Learned estimates of DFT results (not first-principles results):

With an ML model of a dielectric-dependent hybrid + SOC, we obtain for the PbSnO$_{3}$–SrTiO$_{3}$ heterointerface, strained to NdScO$_{3}$ (001) (remark: this method failed a lab check) a band offset CBM(SrTiO$_{3}$) − CBM(PbSnO$_{3}$) of -0.03 eV. With ML-r2SCAN, we obtain for Si$_{5}$Tc$_{4}$Co$_{2}$ (P-3, No. 147) a rigidity modulus of 116 GPa. With ML-r2SCAN, we obtain for the (121) surface of YFeRu (Imma, No. 74) a work function of 3.46 eV. Calculations on LiPt$_{2}$In$_{2}$Sn (P6$_{3}$/mmc, No. 194) with ML-r2SCAN yield a rigidity modulus of 37.2 GPa. With ML-r2SCAN+U, we obtain for KYO$_{2}$ (Fd-3m, No. 227) a hole eff. mass of 2.41 m_0. With ML-r2SCAN, we obtain for the (001) surface of YMg9Cu2 (I41/amd) a work function of 3.52 eV. With ML-r2SCAN+rVV10, we obtain for Rb3Ca2Hg9Br22Cl3 (P21/c) a hole eff. mass of 4.9 m_0. With ML-r2SCAN+rVV10, we obtain for a NaBr(100)/NbRuSb(110) junction (remark: this method failed a lab check) an interfacial work of separation of 0.57 J/m2.